ML estimates for possibly hypothetical materials

compound, symmetry, functional, total (electronic + ionic) dielectric constant
CsIO4, Pnma, ML-r2SCAN meta-GGA, 5.72
C16H16BrNO, "P43212, tetragonal", ML-HSE06 hybrid DFT, 3.67
Ga4Mg3O9, "Cmm2, orthorhombic", ML-r2SCAN0, 8.5
CaBa2O2Cl2, "C2/m, monoclinic", ML-HSEsol, 11.0
Be3ZnKF9, "P-6c2, hexagonal", ML-r2SCAN meta-GGA, 4.69
PdRb2CsF7, "Pmc21, orthorhombic", ML-r2SCAN meta-GGA, 5.82
In5La3O12, "Ia-3d, cubic", ML-r2SCANh, 14.4
Ta2Ni4O9, "P-3c1, trigonal", ML-r2SCAN+U and HSE06, 13.0
Fe3Al3Cl16, "Cmme, orthorhombic", ML-r2SCAN+U and HSE06, 4.78
ZnMg3CsP3, "Pmm2, orthorhombic", ML-r2SCAN meta-GGA, 13.2
V4CrInO8, P1, "ML-r2SCAN+U, with HSE06's ε∞", 15.0
Bi3CaPrO7, "Cmme, orthorhombic", ML-r2SCAN meta-GGA, 27.7
Al3LiON3H, "C2/m, monoclinic", ML-r2SCAN meta-GGA, 7.3
Lu8Ti5O22, P4/m, ML-r2SCAN0, 24.1
Be2Al12ZnAs12S3, Cm, ML-r2SCAN meta-GGA, 10.0
Na2MgTi2Pb2O10, P2/c, ML-r2SCAN meta-GGA, 20.9